| Compound | Functional | Electron barrier height [eV] |
|---|---|---|
| NiAl (110)/Nb2O5 (111) | ML-r2SCAN+rVV10 with HSE06 band edges | 0.39 |
| Rh (001)/La2O3 (0001) | ML-r2SCAN+rVV10 with HSE06 band edges | 2.49 |
| Sb (0001)/YF3 (010) | ML-r2SCAN+rVV10 with HSE06 band edges | 3.97 |
| Au(111) on Li2O(111) (antifluorite structure) | ML-r2SCAN+rVV10 with HSE06 band edges | 5.43 |
| Fe(110) on SrMoO4(112) (scheelite structure) | ML-r2SCAN+rVV10 with HSE06 band edges | 0.84 |
| Sb (0001)/NaF (001) | ML-r2SCAN+rVV10 with HSE06 band edges | 4.76 |
| Rh(001) on PbF2(110) (fluorite structure) | ML-r2SCAN+rVV10 with HSE06 band edges | 2.70 |
| W (110)/Ca-ended CaZrO3 (010) | ML-r2SCAN+rVV10 with HSE06 band edges | 1.24 |
| Mo (110)/ThO2 (110) | ML-r2SCAN+rVV10 with HSE06 band edges | 2.20 |
| CuZn(110) on Al2O3(01−12) (corundum structure) | ML-r2SCAN+rVV10 with HSE06 band edges | 4.01 |
| TiN (001)/CaWO4 (001) | ML-r2SCAN+rVV10 with HSE06 band edges | 0.58 |
| Sn (100)/Ta3N5 (110) | ML-r2SCAN+rVV10 with HSE06 band edges | 0.25 |
| Bi (0001)/BaO-ended BaZrO3 (001) | ML-r2SCAN+rVV10 with HSE06 band edges | 2.84 |
| Pd (111)/HfGeO4 (001) | ML-r2SCAN+rVV10 with HSE06 band edges | 2.34 |
| Ga (010)/AlPO4 (10−12) | ML-r2SCAN+rVV10 with HSE06 band edges | 2.91 |
| Ir (001)/Sr2TiO4 (001) | ML-r2SCAN+rVV10 with HSE06 band edges | 0.70 |
| In (101)/ZnTiO3 (10−14) | ML-r2SCAN+rVV10 with HSE06 band edges | 0.98 |
| Ni (001)/corundum-type In2O3 (0001) | ML-r2SCAN+rVV10 with HSE06 band edges | -0.40 |
| V (110)/CaWO4 (001) | ML-r2SCAN+rVV10 with HSE06 band edges | 1.13 |
| CoAl(110) on KBr(001) (rock salt structure) | ML-r2SCAN+rVV10 with HSE06 band edges | 2.65 |
| Al (001)/Y2O3 (110) | ML-r2SCAN+rVV10 with HSE06 band edges | 1.54 |
| Al(111) on ZrO2(111) (baddeleyite structure) | ML-r2SCAN+rVV10 with HSE06 band edges | 0.95 |
| Ir (111)/PbF2 (110) | ML-r2SCAN+rVV10 with HSE06 band edges | 2.93 |
| Ti (0001)/CaMoO4 (001) | ML-r2SCAN+rVV10 with HSE06 band edges | 0.58 |